Values estimated by a neural network (not calculations).

ML-RPBE predicts that a (31-2) slab of Y8Sc5In35Ni22 intermetallic in #12 has a DFT-RPBE OH adsorption energy of -1.3 eV.
ML-PBEsol gives the neodymium titanium oxide NdTi15O32 in #1 a formation energy of -3.1 eV per atom.
ML-r2SCAN+rVV10 with HSE06 band edges predicts that monolayer HfSe2 in contact with NiAl (110) (remark: this method failed a lab check) has a ΦBn of 0.2 eV.
ML-r2SCAN+rVV10 gives a-InScSnGaOx (In:Sc:Sn:Ga = 32:31:26:11) (remark: a learned potential made the glass) a density (d) of 5.8 g/cm^3.
ML-r2SCAN+rVV10 gives tetragonal Sn (110) on a rhombohedral RbYS2 (10-14) substrate (remark: this method failed a lab check) an interface separation energy of 0.5 J/m².
ML-r2SCAN gives W with N in solid solution (500 K) a segregation free energy at grain boundaries (ΔF_seg) of -2.9 eV.
ML-HSE06 predicts that Na3TaF8 in I4/mmm has a predicted band gap of 7.3 eV.
ML-r2SCAN+rVV10 with HSE06 band edges gives monolayer WSi2N4 on Ag(100) (remark: this method failed a lab check) a ΦBn of 0.6 eV.